# Surrogate-model predictions for possibly hypothetical materials

[ML-DFT (r2SCAN)] La2Ga3 (Fdd2, #43): lowest free-carrier plasma energy = 1.98 eV